BaCa(CO3)2 [C2/c] | ML-r²SCAN shifted to the HSE06 gap | ideal solar cell efficiency for a 0.5 μm thick absorber with direct absorption only: 0.0 %
Cu3BaZn [R3m] | ML-DFT (r2SCAN) | density of states at the Fermi energy: 0.495 per eV per atom
C16H18N4S2 [P2_1/c] | ML-DFT (r2SCAN) | mean longitudinal optical phonon energy: 38.1 meV
KGeAs [P63mc] | ML-r²SCAN+rVV10 and r²SCAN | elastic modulus c44: 19.6 GPa